Formula, Space group, Case, Method, ΔM_tot [μ_B]
trigonal BaEu(OH)2Cl2, P3m1, "neutral H-site vacancy, H-rich regime", ML-DFT-r2SCAN, -0.80
monoclinic Bi4Zr3Te12, Pc, "neutral Te-site vacancy, Te-rich regime", ML-DFT-r2SCAN, 0.00
cubic SrSe, Pm-3m, "neutral Sr-site vacancy, Sr-rich regime", ML-DFT-r2SCAN, 0.00
CeNi2Sb2, P4/nmm, "neutral Ce vacancy, Ce-rich", ML-DFT-r2SCAN, 1.41